Surrogate-model predictions

[ML-estimated r2SCAN+rVV10] manganese(II) fluoride (110) with a niobium digermanide (101̄0) overlayer (remark: this method failed a lab check: work of separation): work per unit area to separate the interface into two free surfaces = 1.2 J m-2
[ML-estimated r2SCAN+rVV10] copper germanide (100) with a TiGa₃(001) overlayer: work per unit area to separate the interface into two free surfaces = 2.7 J m-2
[ML-estimated r2SCAN+rVV10] Pbam PbZrO3(100) on P21/c NdS2(100): work per unit area to separate the interface into two free surfaces = 0.9 J m-2
[ML-estimated r2SCAN+rVV10] MgO₂H₂(0001) with a PtCoO₂(0001) overlayer (remark: this method failed a lab check: work of separation): work per unit area to separate the interface into two free surfaces = 1.1 J m-2
[ML-estimated r2SCAN+rVV10] SrGa₄O₇(001) with a tantalum disilicide (101̄0) overlayer (remark: this method failed a lab check: work of separation): work per unit area to separate the interface into two free surfaces = 2.5 J m-2
[ML-estimated r2SCAN+rVV10] SrZn₂P₂(101̄1) with a Rb₂HgO₂(001) overlayer: work per unit area to separate the interface into two free surfaces = 0.4 J m-2
[ML-estimated r2SCAN+rVV10] NdZn(100) with a Cu₃Au(100) overlayer: work per unit area to separate the interface into two free surfaces = 3.2 J m-2
[ML-estimated r2SCAN+rVV10] KHgF₃(100) with a rhodium(110) overlayer (remark: this method failed a lab check: work of separation): work per unit area to separate the interface into two free surfaces = 2.3 J m-2